| formula | space group | functional | result |
|---|---|---|---|
| NbAs (101) grown on Bi2O2Te (101), fit 3 | - | ML-r2SCAN+rVV10 | shortest interatomic distance across the interface 2.0 Å |
| Dy3Al3PtRh2 | Immm | ML-r2SCAN | Poisson's coefficient ν 0.35 |
| Ba4YLiW2O12 | P4/mmm | ML-r2SCAN shifted to the HSE06 gap | optical constant n at 589 nm 2.1 |
| tetragonal Au4BaCd4 | No. 137 | ML-r2SCAN | second-order elastic constant C12 58 GPa |
| monoclinic Cs8H7NaO8 | No. 4 | ML-r2SCAN+rVV10 shifted to the HSE06 gap | n(0) 1.7 |
| monoclinic AgCs3I6Rb2 | No. 12 | ML-r2SCAN with spin–orbit coupling | r2SCAN band gap with spin-orbit coupling 3.5 eV |
| monoclinic CdNa2O4Pt | No. 10 | ML-r2SCAN | refractive index 2.2 |
| orthorhombic HoPt2Si | No. 62 | ML-r2SCAN | volume-normalized absorption cross section of a small nanosphere in water (700–1350 nm) 4.9 μm²/μm³ |